Estimates, from a fitted model

ML-estimated Debye temperature θ_D [K]
Zr0.75Hf0.25Re2 is 277
rubidium nitride (RbN2) (P6/mmm) is 194
beryllium zinc telluride (BeZn2Te3) is 251
Pr-Fe-Ga compound PrFe7.97Ga4.03 is 371
CeSb12Ir4 (Im-3) is 256
In-Bi compound In0.93Bi0.07 is 114
lanthanum neodymium nickel oxide (La1.92Nd0.08NiO4.13) is 391
W-Ga compound WGa3 is 343
CuFeC3NI4 is 150
platinum silicide (Pt25Si9) is 252
ScIn3SbAu2 is 186
B1.1Mo5P1.9 is 497
TaTiGaMoW is 348
DySi2Pd2 is 328
MnH5C6Se is 246
ZrSiPd is 440
bismuth cobalt telluride (BiCoTe) is 243
titanium sulfide (Ti3S8) is 343
hafnium platinum arsenide (HfPtAs) is 239
vanadium tin selenide (VSnSe2) is 212
CuSi4Y2 is 459
strontium barium silicide (SrBaSi) is 202
ZrAs1.58O0.0195Se0.3705 is 352
rubidium lithium zirconium telluride (RbLiZrTe3) is 158